Calculated results with some random noise added

crystal, case, functional, remark, fixed-charge binding energy for C_O(+6) + F_i(-1) → C_O–F_i(+5) [eV]
monoclinic HfO2, complex of a C_O substitution and a F_i interstitial, approximate HSE06, C_O–F_i(+5) can rearrange into a lower defect; C_O–F_i(+5) may not be converged; C_O–F_i can rearrange into a lower defect; the host may rearrange around C_O(+6); C_O(+6) may not be converged; F_i can rearrange into a lower defect, 1.53